Approximate values from a learned model for possibly hypothetical materials

Q: What does an ML model of the study of adsorption in HSE06+D4 (starting from r²SCAN+rVV10's structures) give for the (100) face of kesterite SnZnAg2Te4?
A: The E_ads(O) from HSE06+D4 is 1.25 eV.

Task: estimate the ML-BEEF-vdW, on RPBE's structures result for the (112) face of tetragonal niobium monoboride (I41/amd, tetragonal).
Answer: BEEF-vdW oxygen adsorption energy E_ads -1.66 eV

Task: estimate the ML-RPBE result for the (120) face of orthorhombic Ni14U3Lu7B14As4 (Pmn21, orthorhombic).
Answer: ΔE_ads(OOH) at the RPBE level 1.89 eV

Task: estimate the ML-r²SCAN result for the (114) surface of Hf18Ta6V3Zn4Mo (I4/mmm).
Answer: *NH3 adsorption energy ΔE from r2SCAN -1.32 eV